Estimates for ideal, clean interfaces

When P4/nmm LaCuOS(001) on I-42d CuGaSe2(110) is calculated with ML-predicted r2SCAN+rVV10, the work of separation is 0.9 J/m².
When P63/mmc MoSe2(0001) on Pnma LaInO3(110) is calculated with ML-predicted r2SCAN+rVV10, the work of separation is 0.4 J/m².
When Cmcm VB(010) on C2/m Pt3Si(11-1) is calculated with ML-predicted r2SCAN+rVV10, the work of separation is 4.4 J/m².
When CoGe2(111)/Rh(100) is calculated with ML-predicted r2SCAN+rVV10, the work of separation is 4.5 J/m².
We ran ML-predicted r2SCAN+rVV10 on monoclinic Ga2O3(100)/SiSe2(110) and found that its work of separation is 0.2 J/m².
When a Zn(0001)/ZrO2(101) (tetragonal zirconia structure) stack is calculated with ML-predicted r2SCAN+rVV10 (remark: this method failed a lab check: a work of adhesion's change between two substrates), the work of separation is 0.5 J/m².
When I4/m Hf5Te4(110) on R-3m Sr2NBr(10-11) is calculated with ML-predicted r2SCAN+rVV10 (remark: this method failed a lab check: work of separation), the work of separation is 0.6 J/m².
When Fm-3m Pt(100) on Fd-3m Ti2C(100) is calculated with ML-predicted r2SCAN+rVV10, the work of separation is 5 J/m².